ML estimates for real and hypothetical materials.

monoclinic TlAlS<sub>3</sub> (P2<sub>1</sub>/c, no. 14) / ML-r2SCAN meta-GGA / electronic permittivity 5.64
LiBaAlAs2 (C2/m) / ML-r²SCAN and r²SCAN+rVV10 / electronic permittivity 8.4
Mg3La2Sn6O18 (P1) / ML-r2SCAN meta-GGA / electronic permittivity 3.92
triclinic Ba<sub>6</sub>Nb<sub>2</sub>O<sub>11</sub> (P1, no. 1) / ML-r2SCAN meta-GGA / electronic permittivity 4.02
monoclinic KVMoO<sub>6</sub> (Cc, no. 9) / ML-r2SCAN meta-GGA / electronic permittivity 4.54
triclinic C<sub>4</sub>H<sub>5</sub>O<sub>3</sub>F<sub>3</sub> (P-1, no. 2) / ML-HSE06 hybrid DFT / electronic permittivity 2.16
orthorhombic rubidium magnesium phosphate (Pnma, no. 62) / ML-HSE06 hybrid DFT / electronic permittivity 2.29
monoclinic Ag<sub>2</sub>HgSe<sub>2</sub> (C2/m, no. 12) / ML-r²SCAN and r²SCAN+rVV10 / electronic permittivity 8.4
ScIn3Se6 (Pmm2) / ML-r2SCAN meta-GGA / electronic permittivity by r2SCAN 7.88
monoclinic Hf<sub>2</sub>Sb<sub>2</sub>SeO<sub>8</sub> (P2<sub>1</sub>/c, no. 14) / ML-r2SCAN meta-GGA / electronic permittivity 4.65
orthorhombic LiZn<sub>2</sub>AlS<sub>4</sub> (Pmn2<sub>1</sub>, no. 31) / ML-r2SCAN meta-GGA / electronic permittivity by r2SCAN 4.64
TlV5AsPdO16 (P-1) / ML-r²SCAN+U and HSE06 / electronic permittivity 4.73